Predictions of a model fitted to DFT for materials that may not exist (not simulated directly).

Ca$_6$GaN$_5$ in P6$_3$/mcm, lanthanum-on-calcium substitution by ML-r2SCAN with HSE06 band edges (remark: further charges may be stable) -> transition level above valence band (+1/0) 1.58 eV
Al$_3$Cd$_2$In$_2$AgS$_8$ in I-42m, silicon-on-aluminum substitution by ML-HSE06 hybrid DFT (remark: further charges may be stable) -> transition level above valence band (+1/0) 1.80 eV
Cd$_2$SeS in P3m1, barium-on-cadmium substitution by ML-HSE06 hybrid DFT (remark: further charges may be stable) -> transition level above valence band (+1/0) 0.03 eV
K$_4$La$_3$BiS$_8$ in R-3m, potassium antisite on the lanthanum site by ML-r2SCAN+rVV10 with HSE06 band edges (remark: further charges may be stable) -> transition level above valence band (+1/0) 0.51 eV
Li$_2$Pt(IO$_3$)$_6$ in P3, chlorine-on-oxygen substitution by ML-HSE06 hybrid DFT (remark: further charges may be stable) -> transition level above valence band (+1/0) 2.38 eV
Y$_2$Mo$_4$O$_{15}$ in P2$_1$/c, fluorine-on-oxygen substitution by ML-HSE06 hybrid DFT (remark: further charges may be stable) -> transition level above valence band (+1/0) 3.90 eV
Mg4Se3S in Pmn21, Er on Mg's site by ML-r2SCAN+rVV10 with HSE06 band edges (remark: further charges may be stable; 4f levels left out) -> transition level above valence band (+1/0) 3.53 eV
Cu$_2$CdSiTeSe$_3$ in Cm, chlorine-on-selenium substitution by ML-HSE06 hybrid DFT (remark: further charges may be stable) -> transition level above valence band (+1/0) 1.32 eV
Sb₄SiSnZn₂ in P1, V(Sb) center by ML-HSE06 hybrid DFT (remark: further charges may be stable) -> transition level above valence band (+1/0) 0.14 eV
NaInTe$_2$ in Ibam, tellurium vacancy by ML-HSE06 hybrid DFT (remark: further charges may be stable) -> transition level above valence band (+1/0) 0.61 eV
Ca$_2$SnAsS$_6$O$_{24}$ in R3, promethium-on-calcium substitution by ML-r2SCAN with HSE06 band edges (remark: further charges may be stable; 4f levels left out) -> transition level above valence band (+1/0) 2.27 eV
Cu$_2$MgSnTe$_4$ in I-42m, antimony-on-tin substitution by ML-r2SCAN+rVV10 with HSE06 band edges (remark: further charges may be stable) -> transition level above valence band (+1/0) 0.42 eV